Estimates, from a fitted model

# ML-estimated average atomic volume [Å³]; ML-estimated heat of formation [eV atom⁻¹]
Pu2Pd5Si is 17.23, -0.86
F30 K13 Th2 Yb3 is 18.02, -3.65
Cs2 O22 U7 (Pbam) is 17.24, -3.20
Ag2 Ga1 U1 (Fm-3m) is 19.47, -0.15
Bi1 Ce1 Er1 O10 Pa2 is 13.81, -3.41
Ge1 H4 O10 U2 is 12.77, -2.24
O18 U1 V8 is 10.96, -2.66
Al2 Ni5 U1 is 13.44, -0.48
Ni2 Sn2 U1 is 19.07, -0.39
LaPo is 35.0, -1.55
Ca2 O6 Sr1 U1 is 14.75, -3.42
Np5 Pu3 S8 is 21.9, -1.90
I1 O10 U2 is 16.35, -2.26
CsUSb5O11F is 18.00, -2.01
Ir2 Po1 is 19.44, 0.23
F7 H4 N1 Pt1 Th1 is 11.65, -2.13